At the ML-r2SCAN with HSE06 band edges level, Bi(Ge) in Cd2Ge2SbP3 [C2] (remark: further charges may be stable) shows a transition level below conduction band (+1/0) of 0.13 eV.
At the ML-r2SCAN+rVV10 shifted to the HSE06 gap level, CsTbGeS4 [P21] shows a refractive index at 589 nm of 2.25.